Estimates, from a fitted model

For each compound: ML-estimated effective mass [m_e]; ML-estimated Debye temperature Θ_D [K]
SbSCl: 0.56 190
NaAl5O8: 0.473 640
AgGa5S8: 0.262 290
Nd1.3Tb0.7NCl3: 1.50 250
Ag5SiGa15S27: 0.261 280
orthorhombic Ba2CoO3 (Pnma): 2.00 290
MnCl: 2.92 230
ordered MgTe0.2Se0.8: 0.244 250